Predictions of a model fitted to DFT for known or invented materials (not calculations).

Compound & Symmetry & System & Theory & Remark & Result \\
\hline
Mn$_2$SiO$_4$ & Pnma & - & ML-r2SCAN+U, with HSE06's ε∞ & - & static k value 9.6 \\
Sc$_6$Zn$_5$Al & Cmmm & - & ML-r²SCAN & - & estimated band-gap energy 0.00 eV \\
Au(100) contact to ML ZrSe$_3$ & - & - & ML-r2SCAN+rVV10 with HSE06 band edges & this method failed a lab check & electron barrier height 0.33 eV \\
Au$_3$Zn$_2$ & Fdd2 & - & ML-r²SCAN & - & electron-phonon resistivity at 300 K 12.5 μΩ cm \\
β-(In$_{0.125}$Ga$_{0.875}$)$_2$O$_3$–β-(Al$_{0.375}$Ga$_{0.625}$)$_2$O$_3$ heterointerface (substrate: β-Al$_{1.5}$In$_{0.25}$Ga$_{0.25}$O$_3$(001)) & - & - & an ML model of a dielectric-dependent hybrid+SOC & this method failed a lab check & valence-band offset (β-In$_{0.25}$Ga$_{1.75}$O$_3$ minus β-Al$_{0.75}$Ga$_{1.25}$O$_3$) 0.11 eV \\
Ga$_4$SiSb$_2$Te & I-42m & (102) slab & an ML model of the study of adsorption in HSE06+D4 (starting from r2SCAN's structures) & - & hydrogen adsorption energy E$_{ads}$ at the HSE06-D4 level -0.23 eV \\
Cs$_2$Sn$_3$O$_7$ & Pnma & (001) slab & ML-r²SCAN & - & ionization potential 4.69 eV \\
columbite MgNb$_2$O$_6$ & - & $\mathrm{V_{O}}$ migration, ion charge: -2, path: the easiest & ML-r2SCAN on a learned potential's paths & - & E$_m$ 1.00 eV \\
YPd$_2$Sn & Fm-3m & (311) slab & ML-RPBE & - & E$_{ads}$(H) from RPBE -0.33 eV \\
GaP & P63mc & Zn on Ga's site & ML-r2SCAN with HSE06 band edges & further charges may be stable & transition level ε(-/0) measured from the VBM 0.05 eV \\
La(001) bonded to HfSiO$_4$(100) (zircon type) & - & - & ML-r2SCAN+rVV10 with HSE06 band edges & - & electron barrier height 1.79 eV \\
cubic LaRu$_2$(110) with an orthorhombic LiC(011) overlayer, fit 2 & - & - & ML-r2SCAN+rVV10 & this method failed a lab check & separation work 1.88 J m⁻² \\